Values estimated by a neural network for materials that may not exist.

When In2Al6Ba3Ge2O18 (P-1) is calculated with ML-HSE06 hybrid DFT (remark: without LO-TO splitting), the highest optical phonon frequency at Γ is 932 1/cm.
When MoSnSr2O6 (P21/c) is calculated with ML-r2SCAN meta-GGA (remark: without LO-TO splitting), the highest optical phonon frequency at Γ is 758 1/cm.
We ran ML-r²SCANh on Pb8Bi3V3Al4O23 (R3c) (remark: without LO-TO splitting) and found that its highest optical phonon frequency at Γ is 902 1/cm.
When LaTi2 (I4/mmm) is calculated with ML-r2SCAN meta-GGA (remark: without LO-TO splitting), the highest optical phonon frequency at Γ is 209 1/cm.
We ran ML-r2SCAN meta-GGA on Fe14La2C (P42/mnm) (remark: without LO-TO splitting) and found that its highest optical phonon frequency at Γ is 561 1/cm.
We ran ML-r2SCAN meta-GGA on Zn2Ba2SbAsF2 (P4mm) (remark: without LO-TO splitting) and found that its highest optical phonon frequency at Γ is 255 1/cm.
We ran ML-r²SCAN+rVV10 on Hf3Ti3Te6Se4 (Pm-3m) (remark: without LO-TO splitting) and found that its highest optical phonon frequency at Γ is 254 1/cm.
When Cr8B2P2O19 (P63mc) is calculated with ML-r²SCAN+U (remark: without LO-TO splitting), the highest optical phonon frequency at Γ is 1264 1/cm.
We ran ML-r²SCAN+rVV10 on Ga2Fr2SO3 (C2/c) (remark: without LO-TO splitting) and found that its highest optical phonon frequency at Γ is 739 1/cm.
We ran ML-r²SCAN+U on VFeSr4O8 (Cmmm) (remark: without LO-TO splitting) and found that its highest optical phonon frequency at Γ is 789 1/cm.
When Cs2RbNa3Br7 (P312) is calculated with ML-r²SCAN+rVV10 (remark: without LO-TO splitting), the highest optical phonon frequency at Γ is 189 1/cm.
We ran ML-r²SCAN+U on Pt2NiKRb5O8 (C2/c) (remark: without LO-TO splitting) and found that its highest optical phonon frequency at Γ is 681 1/cm.
When TiGa4Y2CdO12 (I41/a) is calculated with ML-r2SCAN meta-GGA (remark: without LO-TO splitting), the highest optical phonon frequency at Γ is 752 1/cm.
We ran ML-HSE06 hybrid DFT on RbCN3 (P1) (remark: without LO-TO splitting) and found that its highest optical phonon frequency at Γ is 2085 1/cm.
We ran ML-r2SCAN meta-GGA on Bi2O2F2 (C2/m) (remark: without LO-TO splitting) and found that its highest optical phonon frequency at Γ is 545 1/cm.
When Ga2Ni3As (P-6m2) is calculated with ML-r2SCAN meta-GGA (remark: without LO-TO splitting), the highest optical phonon frequency at Γ is 300 1/cm.